ML estimates (not calculations):

crystal & space group & case & method & remark & result \\
\hline
MgO6Ta2 & #65 & - & ML-r²SCAN & - & electronic permittivity by r2SCAN 4.6 \\
AuPt3 & #202 & - & ML-r²SCAN & - & shear modulus 47 GPa \\
amorphous Fe54B33Hf13 & - & - & ML-r²SCAN & a learned potential made the glass & formation energy -0.1 eV/atom \\
a-SiO2/(Pa,Tm)Ox/a-HfO2 (Pa:Tm = 50:50 in the interlayer) & - & - & ML-r²SCAN & a learned potential made the glass; this method failed a lab check; the HfO2 is largely crystalline & threshold shift -0.10 V \\
Si(110) with a RhSn2 overlayer & - & - & ML-r2SCAN with HSE06 band edges & this method failed a lab check & electron barrier 0.6 eV \\
SrTi(BO3)2 & R-3 & (10-14) surface & ML-r²SCAN & - & surface energy 0.7 J/m² \\
BBa6O20V5 & #120 & T/K = 300 & ML-r²SCAN & - & isotopically pure lattice thermal conductivity 0.8 W/(m K) \\
Ge2In2Te5(001) surface & #6 & - & ML-r2SCAN+rVV10 & - & surface energy 0.2 J/m² \\
LaS4SbTl2 & #5 & - & ML-r²SCAN & - & electronic permittivity by r2SCAN 9 \\
amorphous Nb0.9Hf0.1O2.45 on SiGe & - & - & ML-r2SCAN with hybrid band edges & a learned potential made the glass; this method failed a lab check & electron barrier 0.5 eV \\
amorphous Ge15Si22Te63 & - & - & an ML model of a learned potential & - & density 4.6 g/cm³ \\
a-Mg0.88Al0.12O0.732N0.219 & - & - & ML-r2SCAN+rVV10 & a learned potential made the glass & density 2.9 g/cm³ \\